Learned estimates of DFT results for real and hypothetical materials

Calculations on a (010) slab of MgCu$_{2}$O$_{3}$ (space group Cmmm) with ML-r²SCAN yield a γ$_{surf}$ of 0.9 J m-2.
Calculations on Y$_{6}$Rh$_{8}$Ni$_{8}$Ge$_{7}$ (space group Fm$\bar{3}$m) with ML-r²SCAN yield a predicted bandgap of 0.0 eV.